Estimates from a network trained on simulations for known or invented materials.

At the ML-r2SCAN+rVV10 with HSE06 band edges level, a trigonal CaI2 (0001)/cubic PbS (110) stack shows a valence band offset Ev(CaI2) − Ev(PbS) of -2.43 eV.

According to ML-r2SCAN+rVV10 with HSE06 band edges, a cubic Ar (100)/Rb2MgH4 (001) (I4/mmm) stack has a valence band offset Ev(Ar) − Ev(Rb2MgH4) of -6.64 eV.

According to ML-r2SCAN+rVV10 with HSE06 band edges, a cubic MgSe (100)/rhombohedral BaSnF6 (01-12) stack has a valence band offset Ev(MgSe) − Ev(BaSnF6) of 5.82 eV.

According to ML-r2SCAN+rVV10 with HSE06 band edges, a cubic Mg2Sn (111)/cubic InAs (100) stack, fit 2 has a valence band offset Ev(Mg2Sn) − Ev(InAs) of 0.59 eV.

According to ML-r2SCAN+rVV10 with HSE06 band edges, Pm-3m SrTiO3(110) on P63mc ZnS(0001)B [4H polytype], fit 2 has a valence band offset Ev(SrTiO3) − Ev(ZnS) of -1.23 eV.

At the ML-r2SCAN+rVV10 with HSE06 band edges level, an orthorhombic GeSe (100)/α-SrTa2O6 (100) stack shows a valence band offset Ev(GeSe) − Ev(SrTa2O6) of 3.89 eV.

According to ML-r2SCAN+rVV10 with HSE06 band edges, Pm-3m CsPbBr3(110) on Fd-3m N(100) has a valence band offset Ev(CsPbBr3) − Ev(N) of 3.23 eV.

According to ML-r2SCAN+rVV10 with HSE06 band edges, a hexagonal MnTe (0001)/hexagonal CdS (10-10) stack has a valence band offset Ev(MnTe) − Ev(CdS) of 1.48 eV.

According to ML-r2SCAN+rVV10 with HSE06 band edges, an orthorhombic MgTe2O5 (010)/cubic BaSe (100) stack has a valence band offset Ev(MgTe2O5) − Ev(BaSe) of -0.82 eV.

According to ML-r2SCAN+rVV10 with HSE06 band edges, a stannite Ag2ZnSnS4 (001)/orthorhombic Bi2SiO5 (100) stack has a valence band offset Ev(Ag2ZnSnS4) − Ev(Bi2SiO5) of 2.26 eV.

At the ML-r2SCAN+rVV10 with HSE06 band edges level, P4/nmm BaHI(001) on P42/nmc HfO2(001) shows a valence band offset Ev(BaHI) − Ev(HfO2) of 2.80 eV.

According to ML-r2SCAN+rVV10 with HSE06 band edges, R-3m NaLuS2(0001) on Pnma ThSe2(001) has a valence band offset Ev(NaLuS2) − Ev(ThSe2) of -1.11 eV.

At the ML-r2SCAN+rVV10 with HSE06 band edges level, a cubic KTaO3 (110)/cubic PbS (100) stack shows a valence band offset Ev(KTaO3) − Ev(PbS) of -3.22 eV.

According to ML-r2SCAN+rVV10 with HSE06 band edges, R-3m Sr2NBr(10-14) on Fm-3m SrF2(111), fit 2 has a valence band offset Ev(Sr2NBr) − Ev(SrF2) of 5.68 eV.

At the ML-r2SCAN+rVV10 with HSE06 band edges level, Fm-3m CaF2(111) on Pbcn MgNb2O6(100) shows a valence band offset Ev(CaF2) − Ev(MgNb2O6) of -2.35 eV.

According to ML-r2SCAN+rVV10 with HSE06 band edges, P4/nmm ThOTe(001) on I-42d CuGaSe2(110) has a valence band offset Ev(ThOTe) − Ev(CuGaSe2) of -0.01 eV.

According to ML-r2SCAN+rVV10 with HSE06 band edges, a cubic CdSe (110)/tetragonal AgGaS2 (110) stack has a valence band offset Ev(CdSe) − Ev(AgGaS2) of 0.10 eV.

According to ML-r2SCAN+rVV10 with HSE06 band edges, a rhombohedral Y6WO12 (11-20)/tetragonal ZrO2 (100) stack, fit 2 has a valence band offset Ev(Y6WO12) − Ev(ZrO2) of 0.55 eV.

At the ML-r2SCAN+rVV10 with HSE06 band edges level, a monoclinic ScTaO4 (110)/trigonal Ag2BaS2 (0001) stack shows a valence band offset Ev(ScTaO4) − Ev(Ag2BaS2) of -2.50 eV.

At the ML-r2SCAN+rVV10 with HSE06 band edges level, a trigonal Mg4Ta2O9 (0001)/orthorhombic Sr3P4 (010) stack shows a valence band offset Ev(Mg4Ta2O9) − Ev(Sr3P4) of -3.78 eV.

According to ML-r2SCAN+rVV10 with HSE06 band edges, an orthorhombic Sr3Sn2O7 (001)/β-TeO3 (11-20) stack has a valence band offset Ev(Sr3Sn2O7) − Ev(TeO3) of 1.36 eV.

At the ML-r2SCAN+rVV10 with HSE06 band edges level, C2/c SrGeO3(11-1) on Im-3 IrP3(100) shows a valence band offset Ev(SrGeO3) − Ev(IrP3) of -4.15 eV.

At the ML-r2SCAN+rVV10 with HSE06 band edges level, a tetragonal HgCdTe2 (100) [zincblende (110)]/cubic CsBr (110) stack shows a valence band offset Ev(HgCdTe2) − Ev(CsBr) of 2.16 eV.

According to ML-r2SCAN+rVV10 with HSE06 band edges, a trigonal CaMg2Sb2 (0001)/rhombohedral Fe2O3 (0001) stack has a valence band offset Ev(CaMg2Sb2) − Ev(Fe2O3) of 2.68 eV.

According to ML-r2SCAN+rVV10 with HSE06 band edges, an orthorhombic PbO (100)/tetragonal AgAlS2 (103) stack has a valence band offset Ev(PbO) − Ev(AgAlS2) of 1.00 eV.

At the ML-r2SCAN+rVV10 with HSE06 band edges level, a cubic LiBr (100)/rhombohedral Y2O3 (01-12) stack shows a valence band offset Ev(LiBr) − Ev(Y2O3) of 0.29 eV.

According to ML-r2SCAN+rVV10 with HSE06 band edges, a cubic BaZrO3 (110)/tetragonal Ba2ZrO4 (001) stack has a valence band offset Ev(BaZrO3) − Ev(Ba2ZrO4) of -0.96 eV.

According to ML-r2SCAN+rVV10 with HSE06 band edges, a perovskite YScO3 (100)/monoclinic As2Te3 (201) stack has a valence band offset Ev(YScO3) − Ev(As2Te3) of -2.12 eV.

At the ML-r2SCAN+rVV10 with HSE06 band edges level, P21/c Ag2SiS3(001) on P4/nmm BaZrN2(001) shows a valence band offset Ev(Ag2SiS3) − Ev(BaZrN2) of -1.70 eV.

At the ML-r2SCAN+rVV10 with HSE06 band edges level, an orthorhombic KCuO2 (010)/trigonal Ac2O3 (0001) stack shows a valence band offset Ev(KCuO2) − Ev(Ac2O3) of 0.56 eV.

According to ML-r2SCAN+rVV10 with HSE06 band edges, a rhombohedral NaNO3 (10-14)/tetragonal CuGaS2 (101) stack has a valence band offset Ev(NaNO3) − Ev(CuGaS2) of -3.25 eV.

At the ML-r2SCAN+rVV10 with HSE06 band edges level, P-4m2 AlGaAs2(100) [zincblende (110)] on Pm-3m CsPbF3(100) shows a valence band offset Ev(AlGaAs2) − Ev(CsPbF3) of 0.78 eV.